Estimates for ideal, clean interfaces

film of monoclinic CuAl(001) on cubic Ti3AlC(100) by ML-estimated r2SCAN+rVV10 → W_sep 3.1 J/m²